Estimated by a model fitted to DFT

Formula; Space group; System; Theory; Remark; Result
SiC; F-43m; vanadium migration by the interstitial mechanism, 3C, charge +2; surrogate DFT (r2SCAN); -; migration barrier 2.48 eV
m-hafnium(IV) oxide; -; Lu(Hf)-Li(Hf); estimated hybrid DFT (HSE06); -; Eb for Fermi energy at mid-gap (positive means attraction) -0.5 eV
wurtzite gallium mononitride; -; H(i)-Cu(i); ML-predicted hybrid DFT (HSE06); -; Eb for Fermi energy at mid-gap (positive means attraction) -0.1 eV
aluminum(III) oxide; R-3c; diffusion of interstitial Cr, corundum, q = +2; ML-hybrid DFT (HSE06); -; migration barrier 3.74 eV
diamond cubic elemental silicon; -; Y(Si)-Pt(Si); surrogate hybrid DFT (HSE06); -; Eb for Pt(Si)[0] + Y(Si)[-] ⇌ (Pt(Si)-Y(Si))[-] (positive means attraction) 0.96 eV
monoclinic zirconium(IV) oxide; -; N(O)-As(Zr); surrogate hybrid DFT (HSE06); -; Eb for As(Zr)[-] + N(O)[-] ⇌ (As(Zr)-N(O))[2-] (positive means attraction) 0.05 eV
c-boron nitride; -; Na(i)-V(N); ML-predicted hybrid DFT (HSE06); shallow levels aren't counted; (2-/-) double acceptor level below the conduction band 0.14 eV
β-gallium sesquioxide; C2/m; vanadium interstitial next to Ga-site Ti; ML-predicted hybrid DFT (HSE06); -; Eb for Ti(Ga)[+] + vanadium(i)[2+] ⇌ (Ti(Ga)-vanadium(i))[3+] (positive means attraction) -0.82 eV
indium gallium zinc oxide; P2/m; Zr(Zn)-Ag(Ga), an ordered alloy; estimated hybrid DFT (HSE06); shallow levels aren't counted; (0/+) donor level above the valence band 0.88 eV